Estimates from a network trained on simulations for possibly hypothetical materials (not simulated directly).

compound & space group & theory & birefringence \\
\hline
La3PrNd12Si8S40 & P21/m & ML-r2SCAN & 0.031 \\